Machine-learning estimates, not calculations

## film of hexagonal Ti2AlC(0001) on tetragonal BiOCl(001)
ML-predicted r²SCAN+rVV10 results
remark: this method failed a lab check: work of separation
ideal work of separation (W_sep): 2 J/m2

## film of hexagonal ZrB2(0001) on CsCl-type YbIn(111)
ML-predicted r²SCAN+rVV10 results
ideal work of separation (W_sep): 3.6 J/m2

## film of orthorhombic Ru5Si3(100) on body-centered tetragonal In(101)
ML-predicted r²SCAN+rVV10 results
ideal work of separation (W_sep): 2.86 J/m2

## Pnnm CuSe2(101) on Pm-3m TiIr3(100)
ML-predicted r²SCAN+rVV10 results
ideal work of separation (W_sep): 3.47 J/m2

## P63/mmc CrSb(0001) on P63/mmc Ti3Al(10-10)
ML-predicted r²SCAN+rVV10 results
ideal work of separation (W_sep): 3.04 J/m2

## Pm-3m ErMg(110) on I4/m Ti5Te4(100)
ML-predicted r²SCAN+rVV10 results
ideal work of separation (W_sep): 1.46 J/m2

## film of tetragonal Ca4Sb2O(001) on trigonal Te(10-10)
ML-predicted r²SCAN+rVV10 results
ideal work of separation (W_sep): 0.61 J/m2

## film of fcc Ag(100) on CsCl-type TmTl(111)
ML-predicted r²SCAN+rVV10 results
ideal work of separation (W_sep): 1.91 J/m2